None of the values below was calculated or measured; each is a machine-learned estimate of what the named method would yield. Some random noise has been added.

Method: surrogate DFT (r2SCAN); property: relaxed work of separation (cost per unit area of detaching the film, with the impurity on the more favourable face); structure: WO₃(001) coated with Au(111), with 12.0 atoms of hydrogen per square nanometre at the boundary (remark: not checked against measurements); value: 0.1 J/m2.
Next is the Pt(111)/ZnO(11-20) interface with hydrogen at 13.8 atoms per nm² (remark: not checked against measurements), where surrogate DFT (r2SCAN) puts the work of separation after relaxation at 1.4 J/m2.
Within surrogate r²SCAN+rVV10, the interfacial work of separation for LiNbO₃(11-20) coated with Cu(111), with carbon at 0.13 monolayer coverage at the boundary (remark: this method failed a lab check: a work of adhesion's change between two substrates) comes to about 1.1 J/m2.
For the relaxed work of separation (cost per unit area of detaching the film, with the impurity on the more favourable face) for a film of Cu(001) on TaSi₂(0001) with hydrogen at 0.50 monolayer coverage at the interface (remark: not checked against measurements), the surrogate DFT (r2SCAN) value is about 2.1 J/m2.
